Machine-learning estimates, not calculations

With estimated r2SCAN+rVV10, we obtain for P4/nmm ZrSiS(001) on Fm-3m ErSb(100) a work of separation per unit area of 0.58 J/m².

With estimated r2SCAN+rVV10, we obtain for Rh(100)/cubic ZnS(110) (remark: this method failed a lab check: work of separation) a work of separation per unit area of 2.29 J/m².